Surrogate-model predictions

ML-predicted HSE06 gives the Si_O-F_i complex in monoclinic HfO2 (remark: shallow levels aren't counted) a 0/-1 transition level relative to the CBM (downward) of 2.42 eV.
estimated HSE06 predicts that one Fe atom in an interstitial position as a nearest neighbour of Sr occupying one Si site in zinc-blende SiGe in F-43m (an ordered alloy) (remark: shallow levels aren't counted) has a ε(+1/0) above the valence band maximum of 0.26 eV.
surrogate HSE06 gives O at an interstitial site as a nearest neighbour of one Li atom in place of a host Al atom in α-Al2O3 a binding energy (positive if they attract) (between neutral defects) of 2.15 eV.
ML-predicted HSE06 predicts that the -2 state of C interstitial in Ga2O3 in C2/m (β-phase) has a hopping barrier for long-range diffusion of 1.54 eV.
ML-estimated HSE06 gives one Cl atom in place of a host S atom and an extra Li atom between lattice sites on neighbouring sites in cubic ZnS a binding energy when E_F lies at the valence band's top of -0.4 eV.
estimated r2SCAN predicts that Zr_int carrying total charge +2 in SiC (4H) has an energy barrier for diffusion (excluding formation) of 2.32 eV.
ML-predicted HSE06 predicts that zinc substituting for zirconium paired with a vacant zirconium site in HfZrO4 in Pc (an ordered alloy) has a binding energy (positive if they attract) (Zn_Zr(-1) + v_Zr(0) → Zn_Zr–v_Zr(-1)) of 1.05 eV.
estimated r2SCAN gives Fe_int in charge state +2 in LiTaO3 (rhombohedral) an activation energy for migration of 1.57 eV.
ML-estimated HSE06 gives Au_int(-1) in YF3 (orthorhombic) a hopping barrier for long-range diffusion of 0.91 eV.
surrogate HSE06 gives the C_Ga-W_Ga pair in wurtzite GaN in P63mc a fixed-charge binding energy (q = +1) of 0.78 eV.
surrogate HSE06 predicts that Y at a Ge site paired with Zr at a Ge site in rutile GeO2 (remark: shallow levels aren't counted) has an energy of the 0/-1 transition above the valence band top of 0.69 eV.
ML-estimated r2SCAN gives interstitial Ni in the +1 charge state in C in Fd-3m (diamond-cubic) a hopping barrier for long-range diffusion of 0.41 eV.
ML-estimated HSE06 predicts that a complex of Mo replacing an Y atom and Ta substituting for Y in cubic Y2O3 has a binding energy evaluated at the conduction band's bottom of 0.57 eV.
ML-predicted HSE06 predicts that substitutional Fe on the In sublattice next to W in place of one In atom in zinc-blende InP (remark: shallow levels aren't counted) has a thermodynamic charge transition level (+2/+1) from the valence band of 0.61 eV.
ML-HSE06 gives Al on the Zn sublattice directly beside the Ti-on-Zn substitution in zincite (ZnO) a binding energy (Fermi level at the valence band's top) of -0.92 eV.
surrogate HSE06 gives the nearest-neighbour configuration of substitutional Mo on the Ce site and Y on the Ce sublattice in fluorite CeO2 a binding energy (positive if they attract) (Mo_Ce(-1) + Y_Ce(-1) → Mo_Ce–Y_Ce(-2)) of 0.07 eV.
estimated HSE06 predicts that interstitially diffusing Cr with charge +3 in GaAs (zinc-blende) has a migration energy of 1.3 eV.
estimated HSE06 predicts that the 1NN complex of the I-on-O substitution with the Be_i defect in rock-salt MgO has a binding energy with pair and constituents neutral of 0.73 eV.
ML-estimated HSE06 predicts that substitutional Sr on the Ga site as a nearest neighbour of Si on the Ga sublattice in InGaZnO4 in P2/m (an ordered alloy) has a binding energy for Si_Ga(+1) + Sr_Ga(-1) → Si_Ga–Sr_Ga(0) of 0.58 eV.
ML-estimated HSE06 predicts that N on F's site next to Sc on Ca's site in fluorite CaF2 has a binding energy (positive if they attract) (N_F(+1) + Sc_Ca(+1) → N_F–Sc_Ca(+2)) of -0.18 eV.
surrogate HSE06 predicts that Ga on Zr's site next to Li on Zr's site in monoclinic ZrO2 in P21/c (remark: shallow levels aren't counted) has a position of the -1/-2 level above the VBM of 1.33 eV.
ML-estimated HSE06 predicts that a Ni_i interstitial beside Cl at an O site in rutile TiO2 (remark: shallow levels aren't counted) has a transition level for +2/+1 relative to the VBM of 2.7 eV.
estimated HSE06 gives an yttrium atom occupying a silicon site paired with interstitial cobalt in c-Si a neutral binding energy of 1.46 eV.
surrogate HSE06 predicts that La on Al's site next to interstitial K in wurtzite AlN in P63mc (remark: shallow levels aren't counted) has a +2/+1 charge-state transition energy above the VBM of 0.19 eV.
surrogate HSE06 predicts that Li on Si's site next to interstitial H in α-quartz SiO2 in P3221 (remark: shallow levels aren't counted) has a +2/+1 level below the conduction band minimum of 7.54 eV.
estimated HSE06 predicts that a complex of carbon in place of one oxygen atom and cadmium replacing a titanium atom in tetragonal SrTiO3 has a fixed-charge binding energy for C_O(-1) + Cd_Ti(-2) → C_O–Cd_Ti(-3) of -0.04 eV.
estimated HSE06 predicts that the O_i defect paired with a single S atom replacing Ge at nearest-neighbour distance in diamond-cubic Ge has an energy lowering upon pairing, S_Ge(+2) + O_i(0) → S_Ge–O_i(+2) of 0.46 eV.
ML-estimated HSE06 gives F occupying one N site in the first coordination shell of the B vacancy in h-BN an energy lowering upon pairing, F_N(+2) + v_B(-1) → F_N–v_B(+1) of 4.97 eV.
estimated HSE06 predicts that a single Cl interstitial with the Te_O substitutional defect as its nearest neighbour in orthorhombic Si2N2O (remark: shallow levels aren't counted) has a +1/0 level, VBM-referenced of 2.47 eV.
surrogate HSE06 predicts that Al on the Ga site next to Ti on the Ga site in In0.5Ga0.5As, with In and Ga in alternate (001) planes (the real alloy is mostly random) has a fixed-charge binding energy for Al_Ga(0) + Ti_Ga(+1) → Al_Ga–Ti_Ga(+1) of -0.04 eV.
ML-estimated HSE06 gives the Be_Ga-N_i pair in zinc-blende GaSb in F-43m (remark: shallow levels aren't counted) a 0/-2 level below the conduction band minimum of 0.24 eV.
ML-HSE06 gives Cu_int in the +2 charge state in wurtzite BeO a migration energy of 0.83 eV.